BrCdS2Sb (space group C2/m, no. 12)
functional: ML-r2SCAN shifted to the HSE06 gap
refractive index for 589 nm light polarised parallel to the c-axis: 2.8